Estimated by a model fitted to DFT

Q: What does estimated HSE06 give for the B_Ga-O_As associate in CuAu-I ordered InGaAs₂ (chemically ordered alloy)?
A: The binding energy E_b (isolated defects minus complex) for B_Ga (q = 0) + O_As (q = +1) → (B_Ga-O_As) (q = +1) is 0.03 eV.

Task: estimate the ML-HSE06 result for Hf on In's site next to P on O's site in bixbyite In2O3 (Ia-3) (remark: shallow levels aren't counted).
Answer: (+2/+4) thermodynamic transition level above the valence band edge 1.29 eV

Task: estimate the ML-estimated HSE06 result for the Te_O-Liᵢ associate in monoclinic HfO₂ (No. 14) (remark: shallow levels aren't counted).
Answer: (+1/+3) thermodynamic transition level above the valence band edge 1.84 eV

Q: What does estimated HSE06 give for a pair made of a Cl atom occupying an O lattice site and a vanadium interstitial in hexagonal GeO₂?
A: The binding energy E_b (isolated defects minus complex) for neutral pair from neutral constituents is 1.24 eV.

Q: What does ML-predicted r²SCAN give for interstitial vanadium diffusion in rhombohedral LiTaO₃ (No. 161) (charge state +2)?
A: The migration barrier is 2.26 eV.

Task: estimate the ML-HSE06 result for the Na_La-Hᵢ associate in A-La₂O₃.
Answer: binding energy E_b (isolated defects minus complex) for E_F = E_v + E_g/2 0.71 eV

Task: estimate the ML-HSE06 result for the Ag_Si-Al_Si associate in Si-I.
Answer: binding energy E_b (isolated defects minus complex) for Ag_Si (q = 0) + Al_Si (q = -1) → (Ag_Si-Al_Si) (q = -1) 0.75 eV

Q: What does ML-HSE06 give for the Al_Ga-Sb_Ga associate in wurtzite GaN (No. 186)?
A: The binding energy E_b (isolated defects minus complex) for Al_Ga (q = 0) + Sb_Ga (q = +2) → (Al_Ga-Sb_Ga) (q = +2) is -0.02 eV.